Estimates for ideal, clean interfaces

According to ML-r²SCAN+rVV10, P-4m2 AlInAs2(100) [zincblende (110)] on P42/mnm GeO2(110) has a work of separation of 0.9 J/m².
According to ML-r²SCAN+rVV10, the C2/m CuAl(10$\bar{1}$)/P4/nmm SmSF(001) interface (remark: this method failed a lab check: work of separation) has a work of separation of 1.2 J/m².
At the ML-r²SCAN+rVV10 level, the I4/mmm Gd$_{2}$BiO$_{2}$(001)/Fm$\bar{3}$m Au(100) interface shows a work of separation of 2.7 J/m².
According to ML-r²SCAN+rVV10, the Cmce CoGe$_{2}$(111)/Pnnm CuSe$_{2}$(010) interface has a work of separation of 1 J/m².
At the ML-r²SCAN+rVV10 level, the Pbcm TlF(001)/P4$_{2}$/mnm MgF$_{2}$(100) interface shows a work of separation of 0.2 J/m².
According to ML-r²SCAN+rVV10, the I$\bar{4}$2d AgAlS$_{2}$(110)/Pnma Sr$_{2}$Sn(001) interface has a work of separation of 1.1 J/m².
At the ML-r²SCAN+rVV10 level, the C2/c Y$_{2}$MoO$_{6}$(100)/R$\bar{3}$m CaCN$_{2}$(01$\bar{1}$2) interface shows a work of separation of 0.9 J/m².
According to ML-r²SCAN+rVV10, the Pnma ZrGe(010)/P$\bar{3}$m1 HfTe$_{2}$(0001) interface has a work of separation of 1 J/m².
At the ML-r²SCAN+rVV10 level, VSi$_{2}$(0001) with a Pd(111) overlayer (remark: this method has passed no lab check, and failed one on pairs that react) shows a work of separation of 4.4 J/m².
According to ML-r²SCAN+rVV10, V(110) on TaN-ended TaN(11−21) (ε-TaN structure) (remark: this method has passed no lab check, and failed one on pairs that react) has a work of separation of 4.1 J/m².
According to ML-r²SCAN+rVV10, the R$\bar{3}$m Ba$_{3}$V$_{2}$O$_{8}$(01$\bar{1}$2)/Fm$\bar{3}$m Mg$_{2}$Si(110) interface has a work of separation of 0.8 J/m².
According to ML-r²SCAN+rVV10, Ag(111) on Si-ended CoSi(111) (FeSi structure) (remark: this method has passed no lab check, and failed one on pairs that react) has a work of separation of 2.4 J/m².
According to ML-r²SCAN+rVV10, the I4/mcm Cr$_{5}$B$_{3}$(112)/P6$_{3}$/mmc TaS$_{2}$(0001) interface has a work of separation of 2.4 J/m².
At the ML-r²SCAN+rVV10 level, the I4/mmm MoSi$_{2}$(101)/P$\bar{3}$1c Ti$_{3}$O(10$\bar{1}$1) interface shows a work of separation of 4.2 J/m².
According to ML-r²SCAN+rVV10, the R$\bar{3}$m Pt$_{2}$Te$_{3}$(0001)/I4/m Ta$_{4}$N$_{5}$(001) interface has a work of separation of 1 J/m².
According to ML-r²SCAN+rVV10, the I4/mcm Ni$_{2}$B(110)/P3$_{1}$21 Te(10$\bar{1}$0) interface (remark: this method failed a lab check: work of separation) has a work of separation of 2.7 J/m².
According to ML-r²SCAN+rVV10, the P4$_{2}$/mnm IrO$_{2}$(110)/Cmcm BaPd(111) interface has a work of separation of 2.6 J/m².
At the ML-r²SCAN+rVV10 level, TaN-terminated Ta$_{2}$N($\bar{1}$2$\bar{1}$1) with a Pd(001) overlayer (remark: this method has passed no lab check, and failed one on pairs that react) shows a work of separation of 4.6 J/m².
According to ML-r²SCAN+rVV10, the Fm$\bar{3}$m Au(110)/R$\bar{3}$ MgPdF$_{6}$(01$\bar{1}$2) interface (remark: this method failed a lab check: work of separation) has a work of separation of 1 J/m².
According to ML-r²SCAN+rVV10, NiSi(111) with an Ag(001) overlayer (remark: this method has passed no lab check, and failed one on pairs that react) has a work of separation of 2.2 J/m².
At the ML-r²SCAN+rVV10 level, the P$\bar{3}$m1 Co$_{2}$AlSi$_{2}$(01$\bar{1}$1)/Pbam Ru$_{5}$Si$_{3}$(110) interface shows a work of separation of 4.6 J/m².
According to ML-r²SCAN+rVV10, R-3c Al2O3(01-12) on F-43m BeS(100) has a work of separation of 2 J/m².
At the ML-r²SCAN+rVV10 level, the R32 Ni$_{3}$S$_{2}$(10$\bar{1}$1)/R3m InSe(0001) interface (remark: this method failed a lab check: work of separation) shows a work of separation of 0.4 J/m².
At the ML-r²SCAN+rVV10 level, the P$\bar{3}$m1 BaMg$_{2}$As$_{2}$(0001)/Pm$\bar{3}$m SrTiO$_{3}$(110) interface shows a work of separation of 1 J/m².